Estimated by a model fitted to DFT

When NiMnSb(111) grown on CoPt(001) is calculated with ML-r²SCAN+rVV10, the work of separation is 4.07 J m-2.